amorphous Ti0.7Hf0.3O1.65 on 4H-SiC by ML-r²SCAN with hybrid band edges (remark: a learned potential made the glass; this method failed a lab check) → CBO (Ti0.7Hf0.3O1.65 relative to 4H-SiC) -0.3 eV
La0.8Al0.2O1.29N0.14/ML MoSe2 gate stack by ML-r²SCAN with hybrid band edges (remark: a learned potential made the glass; this method failed a lab check) → CBO (La0.8Al0.2O1.29N0.14 relative to MoSe2) 2.9 eV